Estimated by a model fitted to DFT

- θ-Al2O3, germanium on the aluminum site next to a sodium atom occupying an aluminum site: ML-HSE06 pair binding energy (Ge_Al(+1) + Na_Al(+1) → Ge_Al–Na_Al(+2)) -0.12 eV
- BeO (space group P63mc), vacancy-mediated Ta diffusion, wurtzite, on Be's site, paired with a vacancy of Be, charge -1: estimated HSE06 activation energy for migration 2.56 eV